{"formula": "cubic Rb3NbTeSe3", "sg": "F-43m, no. 216", "xc": "ML-DD-RSH-CAM with spin-orbit coupling", "estimated VBM–CBM gap [eV]": 3.33}
{"formula": "monoclinic CsRbNpO4", "sg": "C2, no. 5", "xc": "ML-HSE", "estimated VBM–CBM gap [eV]": 3.54}
{"formula": "triclinic C4H9AgO7", "sg": "P-1, no. 2", "xc": "ML-HSE", "estimated VBM–CBM gap [eV]": 4.58}
{"formula": "Sn(AgCN)2", "sg": "P-1", "xc": "ML-HSE", "estimated VBM–CBM gap [eV]": 1.14}
{"formula": "orthorhombic K2CdTe2", "sg": "Ibam, no. 72", "xc": "ML-G0W0 with spin-orbit coupling", "estimated VBM–CBM gap [eV]": 3.21}
{"formula": "La4N3S", "sg": "R-3m", "xc": "ML-HSE", "estimated VBM–CBM gap [eV]": 0.00}
{"formula": "monoclinic CsAl2InF8", "sg": "C2/m, no. 12", "xc": "ML-HSE", "estimated VBM–CBM gap [eV]": 4.91}
{"formula": "monoclinic Ba3Sc2(PO4)4", "sg": "P2_1/c, no. 14", "xc": "ML-HSE", "estimated VBM–CBM gap [eV]": 6.71}